Crystal & Space group & Method & Result \\
\hline
BaCaTeS & C2/m, No. 12 & ML-r2SCAN+rVV10 & hole mass 0.72 m_e \\
Na2CoCuH6 & P-3m1, No. 164 & ML-DFT (r2SCAN) & hole mass 2.19 m_e \\
Li2SrS2 & Pnma, No. 62 & ML-DFT (r2SCAN) & hole mass 1.07 m_e \\
CeZnCl6 & C2/m, No. 12 & ML-r2SCAN+rVV10 & hole mass 2.29 m_e \\
Na4LiTa4Ag7S16 & P6322 & ML-r2SCAN+rVV10 & hole mass 1.49 m_e \\
C12H11F2HgNOS & P-1, No. 2 & ML-r2SCAN+rVV10 & hole mass 6.8 m_e \\
Sc4In2CuAgS8 & P3m1 & ML-r2SCAN, averaged at 300 K, over all directions & mean hole mass 0.82 mₑ \\
S15H20Cl2NP & P2_1/m, No. 11 & ML-r2SCAN+rVV10 & hole mass 8.8 m_e \\